Surrogate-model predictions

{"compound": "SnO2", "system": "interstitial W atoms, q = +2, rutile", "method": "ML-estimated r2SCAN", "migration enthalpy [eV]": 1.38}